Rough figures, taken from calculations and perturbed at random

[approximate HSE06] cubic Sc2O3 in Ia-3, Sc vacancy (remark: the host may rearrange around v_Sc(+2); the host may rearrange around v_Sc(+1); a lower state of v_Sc(+2) may be missing): thermodynamic +2/+1 level above the valence band = 0.25 eV
[approximate HSE06] polar orthorhombic HfO2, F at an O site beside an Al atom occupying a Hf site (remark: the host may rearrange around Al_Hf–F_O(+2)): E(+2/+1) − E_VBM = 0.73 eV
[approximate HSE06] wurtzite GaN, F on N's site next to interstitial H: +3/+1 thermodynamic level (from VBM) = 1.51 eV
[approximate HSE06] sapphire (Al2O3), complex of C substituting for Al and Zr replacing an Al atom (remark: C_Al–Zr_Al(-3) has rearranged away from the named sites; the host may rearrange around C_Al–Zr_Al(-3); C_Al–Zr_Al(-4) has rearranged away from the named sites; the host may rearrange around C_Al–Zr_Al(-4)): transition level above valence band (-3/-4) = 5.99 eV